Values estimated by a neural network for real and hypothetical materials:

potassium lithium gallium fluoride K2LiGa3F12 (R-3m, #166)
functional: ML-r2SCAN shifted to the HSE06 gap
RI (long-wavelength limit): 1.408

Cs4Rb2Ta3Ag3S12 (C2/c)
functional: ML-r2SCAN+rVV10 shifted to the HSE06 gap
RI (long-wavelength limit): 2.09

Cs2TiTe3O12 (R-3m, #166)
functional: ML-r2SCAN shifted to the HSE06 gap
RI (long-wavelength limit): 1.93

SrAg2GeSe4 (Cmcm, #63)
functional: ML-r2SCAN+rVV10 shifted to the HSE06 gap
RI (long-wavelength limit): 2.77